a-Tc0.9Al0.1O0.43N1.01 gate dielectric on GaN by ML-r2SCAN with hybrid band edges (remark: a learned potential made the glass; this method failed a lab check) => electron barrier 0.16 eV
a-Zn0.6Ga0.4O1.2 gate dielectric on ML MoSe2 by ML-r2SCAN with hybrid band edges (remark: a learned potential made the glass; this method failed a lab check) => electron barrier 0.07 eV